Provenance: each value below was estimated by a machine-learned model emulating the named method, and none was calculated or measured. Some random noise has been added.

The ML-HSE06 functional places the interstitial-to-cluster binding energy for an extra Pd atom between lattice sites bound to a single S4V defect in silicon (remark: all defects neutral) at 0.80 eV.
With the ML-r2SCAN functional, the relaxed work of separation (impurity left on the energetically preferred surface) for La(111) in contact with Hf-ended orthorhombic perovskite-type SrHfO3(010) across an interface containing 2.50 ML of B (remark: not checked against measurements) works out to 0.5 J/m².
For the interfacial work of separation for Rh(111)/orthorhombic perovskite-type SrHfO3(001) with Al at a dose of 9.6e14 cm^-2 between film and substrate (remark: not checked against measurements), the ML-r2SCAN value is 1.6 J/m2.
When the ScSi/SiGe(110) heterointerface hosting S on the Si sublattice (remark: an idealized interface) is treated with ML-r2SCAN, the segregation energy per atom (most stable interface position minus a position inside the semiconductor) is -3.82 eV.
Turning to the complex formed when an interstitial B atom joins a complex of one vacancy and one Al on adjoining lattice sites in germanium, the ML-HSE06 capture energy (drop in energy on adding one neutral interstitial to the neutral cluster) amounts to 5.0 eV.
The ML-r2SCAN+rVV10 number for the interfacial work of separation (both surfaces relaxed, impurity retained by the one that binds it more strongly) of Pd(111) deposited over 1.3e15 O atoms per square centimetre on Pt-ended PtCoO2(0001) (delafossite structure) (remark: this method has passed no lab check, and failed one on pairs that react) is about 3.29 J/m².
ML-HSE06 pair dissociation energy (energy needed to split the neutral pair into isolated neutral defects) for germanium with substitutional O on the Ge site sitting right next to the Pd interstitial: 1.34 eV.
Modelling the complex formed when an extra Zr atom between lattice sites joins a cluster of four N substituted next to a vacancy in germanium (remark: all defects neutral) with ML-HSE06, one finds that the incremental interstitial binding energy is 3.5 eV.
For a system consisting of substitutional In and Cu on the Si sublattice side by side in silicon, the ML-HSE06 pairing energy (isolated neutral defects minus neutral pair, positive if bound) is 1.00 eV.
Note on anti-anatase-type Mo2N(101) covered first with 1.3e15 C atoms per square centimetre and then with Sn(100) (remark: this method has passed no lab check, and failed one on pairs that react): relaxed separation energy per unit area with ML-r2SCAN+rVV10 is 0.60 J/m².
The relaxed work of separation (impurity left on the energetically preferred surface) that ML-r2SCAN assigns to a layer of Ag(111) on a substrate of ReB2(11-20) (rhenium diboride structure) with a sheet density of 2.7e14 Ti atoms per cm² sandwiched between them (remark: not checked against measurements) is 2.2 J/m2.
In the ML-r2SCAN description of an interstitial Ag atom at the Ti2In5/Si(111) interface (remark: an idealized interface), the interface segregation energy is -2.3 eV.
When ZrSiO4 (I41/amd) containing the Fe-on-Si substitution and one Cl atom in place of a host O atom as nearest neighbours is treated with ML-HSE06, the pair dissociation energy (energy needed to split the neutral pair into isolated neutral defects) is 5.28 eV.
The relaxed separation energy per unit area for Mg(0001) deposited over 3/4 ML of N on rhombohedral MoB2-type MoB2(10-14) (remark: not checked against measurements), according to ML-r2SCAN, is about 2.14 J/m2.
